Values estimated by a neural network for real and hypothetical materials (not first-principles results).

We ran ML-DFT (r2SCAN) on the (110) surface of Sr4CaO5 (I4/m) and found that its r²SCAN ΔE_ads(H) is 0.42 eV.

We ran ML-DFT (r2SCAN) on Ca2NiP (Amm2) and found that its resistivity ρ at 300 K is 43.9 uOhm cm.

When glassy lanthanum-barium-selenium (49 at.% La, 11 at.% Ba and 40 at.% Se) is calculated with ML-r²SCAN+rVV10 (remark: a learned potential made the glass), the modulus of elasticity in tension is 40.5 GPa.

We ran ML-hybrid DFT (HSE06) on a F antisite on the O site (F_{O}) in F2 O1 Pt1 (Pca2_1) (remark: further charges may be stable) and found that its trap level Et − Ev (1+/0) is 1.18 eV.

When the Td-MoTe2–1L MoSi2N4 interface is calculated with ML-r²SCAN+rVV10 with HSE06 band edges (remark: this method failed a lab check), the Schottky barrier height for electrons is 1.03 eV.

When the (01-18) surface of ZnAl2O(BO3)2 (R-3c) (from the bulk band edges) is calculated with ML-DFT (r2SCAN), the VBM depth below vacuum is 7.97 eV.

We ran ML-HSE06 + spin-orbit coupling on the In0.3125Ga0.6875As0.25P0.75/In0.375Ga0.625As0.375P0.625 interface (substrate: Al0.75Ga0.25As(110)) (remark: this method failed a lab check) and found that its conduction band lineup (second layer measured from the first layer) is -0.08 eV.

When monoclinic CoGe(110) deposited on tetragonal Cu2WS4(001) is calculated with ML-r²SCAN+rVV10 with HSE06 band edges (remark: this method failed a lab check), the Schottky barrier height for electrons is 0.74 eV.

When a Ba dopant on a Sr site (Ba_{Sr}) in Bi2 Mg2 Sr1 (P-3m1) is calculated with ML-DD-RSH-CAM (remark: further charges may be stable), the trap level Et − Ev (0/1−) is 1.48 eV.

When H5 Ir1 Rb3 (P4/mbm) is calculated with ML-DFT (r2SCAN), the conduction-band effective mass is 1.52 m0.

We ran ML-hybrid DFT (HSE06) on Hf1 Se2 Te1 (P2_1/m) and found that its estimated band-gap energy is 0.16 eV.

When Cu(001) on InTaO4(010) (wolframite structure) is calculated with ML-r²SCAN+rVV10 (remark: this method failed a lab check), the interfacial cleavage energy is 1.40 J/m2.